(102)-oriented GaLiTe2 surface [I-42d] by ML-r2SCAN+rVV10 → surface formation energy 0.46 J/m²